Learned estimates of DFT results (not calculations)

[ML-r2SCAN+rVV10 with HSE06 band edges] rock-salt PbPo(111) covered by hexagonal Hf₅Si₃(101̄1) (remark: this method failed a lab check): n-type Schottky barrier = -0.42 eV
[ML-r²SCAN] a-SiO₂/a-HfO₂ interface with Ho–U oxide interlayer (cation ratio 50:50) (remark: a learned potential made the glass; this method failed a lab check; the HfO2 is largely crystalline): ΔVth = -0.165 V
[an ML model of a dielectric-dependent hybrid + SOC] BaTi₀.₇₅Sn₀.₂₅O₃/YScO₃ heterojunction grown on PrScO₃(001) (remark: this method failed a lab check): conduction band lineup (YScO₃ measured from BaSn₀.₂₅Ti₀.₇₅O₃) = 3.01 eV
[ML-r²SCAN] Sc9Ga2C6 (R-3): enthalpy of formation = -0.60 eV atom⁻¹